Task: estimate the ML-r²SCAN+rVV10 with HSE06 band edges result for a Fm-3m GeTe(111)/Fm-3m PbTe(100) junction, coincidence cell 2.
Answer: ΔEv (GeTe relative to PbTe) 0.76 eV

Q: What does ML-RPBE give for an YZrCo6B4(012) slab (Pmmm, orthorhombic)?
A: The E_surf is 2.24 J m⁻².

Task: estimate the ML-HSE06 + SOC result for the SiGe (Ge fraction 0.3125)/SiGe (Ge fraction 0.90625) heterojunction on Si0.5Ge0.5(001) (remark: this method failed a lab check).
Answer: ΔEv (Si0.6875Ge0.3125 relative to Si0.09375Ge0.90625) -0.54 eV

Q: What does ML-r2SCAN give for ZnGeF4 (P2_1/c, monoclinic) (calculated at 300 K)?
A: The isotopically pure lattice thermal conductivity is 1.50 W/m·K.

Q: What does ML-r2SCAN give for BaYCuSe3 (Pnma)?
A: The electronic contribution to the dielectric constant from r2SCAN is 6.65.

Q: What does ML-r2SCAN give for melt-quenched amorphous Ta19.5Si11.5O63.5N5.5 (remark: a learned potential made the glass)?
A: The estimated Eg including tail states is 3.19 eV.

Task: estimate the ML-r2SCAN result for a Ni2NbBO6(121) slab (Pnma, orthorhombic) (from the bulk band edges).
Answer: ionization energy 7.26 eV

Task: estimate the ML-r²SCAN+rVV10 result for K(110) on TiO2-terminated cubic perovskite-structured BaTiO3(001) (remark: this method failed a lab check).
Answer: work of interfacial separation per unit area 1.24 J m⁻²

Task: estimate the ML-r²SCAN+rVV10 result for Ag(111) on wurtzite-structured BeO(11−20) (remark: this method failed a lab check).
Answer: work of interfacial separation per unit area 0.51 J m⁻²

Task: estimate the ML-r²SCAN with HSE06 band edges result for the ErSi/α-Ga2O3(11-20) contact (remark: this method failed a lab check; 4f levels left out).
Answer: Schottky barrier height for electrons 0.16 eV

Q: What does ML-r²SCAN+rVV10 with HSE06 band edges give for a P-6m2 WC(10-10)/P-31m Li2ZrF6(10-10) Schottky contact (remark: this method failed a lab check)?
A: The Schottky barrier height for electrons is 4.30 eV.

Q: What does ML-HSE06 + SOC give for In0.25Al0.75P/Si0.4375Ge0.4375Sn0.125 on GaAs(001) (remark: this method failed a lab check)?
A: The ΔEc (Si0.4375Ge0.4375Sn0.125 relative to In0.25Al0.75P) is 0.09 eV.

Task: estimate the ML-r2SCAN result for Na7Y16AgTe8F40 (P-4m2).
Answer: ΔEf -3.64 eV per atom

Task: estimate the ML-r2SCAN result for the Al2O3–crystalline Nb3AlN4 interface (remark: a learned potential made the glass).
Answer: unrelaxed Wad 1.92 J m⁻²

Task: estimate the ML-r2SCAN result for a Ta5Hg3(100) slab (I4/mcm, tetragonal).
Answer: E_surf 1.67 J m⁻²

Task: estimate the ML-r2SCAN result for Zr5Hf3Mn (P63/mcm).
Answer: ρ(300 K) 117 μΩ cm

Task: estimate the ML-r2SCAN result for the (10-1) surface of AgV3O8 (P21/m) (from the bulk band edges).
Answer: ionization energy 6.77 eV

Q: What does ML-r²SCAN+rVV10 give for an Ag2ZnSiSe4(010) slab (I222, orthorhombic)?
A: The ionization energy is 5.51 eV.

Q: What does an ML model of the study of adsorption in HSE06+D4 (starting from r²SCAN's structures) give for a Cu3ScO6(40-1) slab (C2/m, monoclinic)?
A: The ΔE_ads(OH) at the HSE06-D4 level is 1.41 eV.

Q: What does ML-HSE06 + SOC give for the ZnCdSe (Zn fraction 0.4375)/Cd0.1875Mg0.8125S0.25Se0.75 heterojunction on Zn0.125Cd0.875Se(001) (remark: this method failed a lab check)?
A: The ΔEc (Cd0.1875Mg0.8125S0.25Se0.75 relative to Zn0.4375Cd0.5625Se) is 0.75 eV.

Q: What does ML-r2SCAN give for the (110) surface of Ac3O3(InO3) (Cmc21)?
A: The ionization energy is 4.78 eV.

Task: estimate the ML-r²SCAN+rVV10 with HSE06 band edges result for a Pna2_1 BiInO3(010)/Pnna BiNbO4(100) junction.
Answer: ΔEv (BiInO3 relative to BiNbO4) 0.50 eV

Q: What does ML-r2SCAN give for a CsIn4(312) slab (I4/mmm, tetragonal)?
A: The E_surf is 0.44 J m⁻².

Q: What does ML-r²SCAN+rVV10 give for Pd10Bi3Sb3 (P-62m)?
A: The unscreened plasma frequency is 3.92 eV.